crystal	space group	method	surface energy [J/m2]
(0001)-oriented RhSiSr surface	P-6m2, #187	ML-r2SCAN meta-GGA	0.98
(011)-oriented Ir5Sr6 surface	Immm, #71	ML-r2SCAN meta-GGA	0.69